Task: estimate the ML-DFT (r2SCAN) result for a (013)-oriented LuS2 surface in Immm.
Answer: surface energy σ 0.5 J/m²

Task: estimate the ML-DFT (r2SCAN) result for NaK2PO4 in P-1 (at 300 K).
Answer: phonon thermal conductivity of the isotopically pure crystal 1.0 W/m·K

Q: What does ML-DFT (r2SCAN) give for Ca3Ta4O12F2 in R3?
A: The bulk modulus is 134 GPa.

Q: What does ML-DFT (r2SCAN) give for PbTa on amorphous Al2O3 (remark: a learned potential made the glass; this method failed a lab check)?
A: The effective work function is 4.3 eV.

Task: estimate the ML-r2SCAN+rVV10 with HSE06 band edges result for the Co (10-10)–ZrS3 monolayer interface (remark: this method failed a lab check).
Answer: Ec − EF at the interface 0.2 eV

Task: estimate the ML-DFT (r2SCAN) result for SrAgRhF6 in P312 (remark: without LO-TO splitting).
Answer: highest-frequency Γ mode without LO–TO splitting 520 cm⁻¹

Q: What does ML-r2SCAN+rVV10 with HSE06 band edges give for fluorite-type ThO2 (111) with an Os (0001) overlayer?
A: The Ec − EF at the interface is 2.7 eV.

Task: estimate the ML-DFT (r2SCAN) result for a Ni3Al/a-Al2O3 gate stack, with 2 O/nm² at the interface (remark: a learned potential made the glass).
Answer: rigid work of separation 2.1 J/m²

Q: What does ML-r2SCAN+rVV10 give for MgCd3Br8 in R-3m?
A: The estimated bandgap is 3.5 eV.

Task: estimate the ML-r2SCAN+rVV10 with HSE06 band edges result for zircon-type YVO4 (100) with an Y (0001) overlayer.
Answer: Ec − EF at the interface 0.3 eV

Task: estimate the ML-DFT (r2SCAN) result for La4CSeS2 in P2/m.
Answer: room-temperature resistivity 38 μΩ-cm

Task: estimate the ML-r2SCAN+rVV10 result for NaLi4AgBi6Se12 in P-1.
Answer: estimated bandgap 1.1 eV

Task: estimate the ML-DFT (r2SCAN) result for Dy4Ni3Hg in Pmm2.
Answer: room-temperature resistivity 40 μΩ-cm

Task: estimate the ML-DFT (r2SCAN) result for a V3Pt/a-Al2O3 gate stack (remark: a learned potential made the glass; this method failed a lab check).
Answer: effective work function 4.2 eV

Q: What does ML-r2SCAN with HSE06's shift give for non-crystalline Ba35.5Al13.1O43.7N7.7 (remark: a learned potential made the glass; this method failed a lab check)?
A: The estimated Tauc bandgap Eg is 3.0 eV.

Q: What does ML-DFT (PBEsol) give for the (21-30) surface of CdSe in P63mc?
A: The ionization energy is 5.9 eV.